Please note that all values here are machine-learned estimates of the indicated method's results, not actual calculations or measurements. Some random noise has been added.

For a system consisting of an interstitial Zr atom at the interface of Si(001) with an overlayer of amorphous HfTiO4 (remark: an idealized interface; a learned potential made the glass), the ML-r2SCAN minimum segregation energy (interface minus semiconductor interior, at the most favourable site) is about -0.67 eV.
Q: What is the ML-r2SCAN interfacial segregation energy (energy at the preferred interface site, taking the semiconductor interior as zero) for the Al interstitial at the boundary between Si(110) and a film of Zn (hcp) (remark: an idealized interface)? A: -2.33 eV.
The ML-r2SCAN functional places the interfacial segregation energy (energy at the preferred interface site, taking the semiconductor interior as zero) for one Cu atom in an interstitial position at the interface between Yb3Ge5 and SiGe(001) (remark: an idealized interface) at -2.12 eV.
Next is substitutional N sitting between the MnSi film and the SiGe(001) surface (remark: an idealized interface), where ML-r2SCAN puts the interface segregation energy (referenced to the dopant inside the semiconductor, negative if the best interface site attracts it) at about -2.0 eV.
For reference, the ML-r2SCAN dopant segregation energy for one Al atom in an interstitial position at the interface of Ge(001) with an overlayer of Ti5Ge3 (remark: an idealized interface) is -3.2 eV.
The ML-r2SCAN prediction for the segregation energy (negative when the best interface site is more stable than a site inside the semiconductor) of the Cr interstitial at the interface of amorphous In0.8Nb0.2O1.7 on Si(001) (remark: an idealized interface; a learned potential made the glass) is about -0.2 eV.
Our ML-r2SCAN estimate of the interfacial dopant segregation energy for an interface between Hf2Si and SiGe(001) containing interstitial Nb (remark: an idealized interface) is -2.3 eV.
Going by ML-r2SCAN, the energy of segregation (dopant at the optimal interface site minus dopant in the semiconductor) for Li at an interstitial site where Sr (fcc) meets Si(001) (remark: an idealized interface) should be -0.4 eV.
Going by ML-r2SCAN, the interfacial segregation energy (energy at the preferred interface site, taking the semiconductor interior as zero) for one Ga atom in place of a host Si atom at the interface of Si(001) with an overlayer of EuSi2 (remark: an idealized interface) should be -1.3 eV.
The short answer is that the ML-r2SCAN bulk-to-interface segregation energy for an interface between amorphous Dy0.9Si0.1O1.55 and SiGe(001) containing one Pt atom in an interstitial position (remark: an idealized interface; a learned potential made the glass) is -1.0 eV.
For the energy of segregation (dopant at the optimal interface site minus dopant in the semiconductor) for the Ag interstitial placed at the amorphous SiO1.22N0.52-on-Si(001) interface (remark: an idealized interface; a learned potential made the glass), the ML-r2SCAN value is -1.47 eV.
Going by ML-r2SCAN, the dopant segregation energy (best interface site relative to the semiconductor interior, negative if the interface is preferred) for Ga occupying one Si site at the interface between Ca5Ge3 (relaxed from COD 1525750) and SiGe(110) (remark: an idealized interface) should be about -0.67 eV.
For the C_Si substitutional defect located at the Si(110)/VSi2 (CrSi2 type) boundary (remark: an idealized interface), the bulk-to-interface transfer energy (dopant energy at the best interface site minus that in the semiconductor) expected from ML-r2SCAN is -1.5 eV.
